Values estimated by a neural network (not calculations)

formula, space group, theory, ΔHf (incl. SOC) [eV/atom]
SrIrO, P42/mmc, ML-r2SCAN, -1.53
KNaCdSnS4, I-4, ML-r2SCAN+rVV10, -0.99
MnRhPdAg, #119, ML-r2SCAN, -0.13
Pt3Cu2Mg, #164, ML-r2SCAN, -0.41
CoInSn2Te, P4mm, ML-r2SCAN+rVV10, -0.05
C7H3VO6U, #19, ML-r2SCAN+rVV10, -1.17
Rb3Ca2UTe6, C2/m, ML-r2SCAN+rVV10, -1.43
Tl2(OH)I, #11, ML-r2SCAN+rVV10, -0.74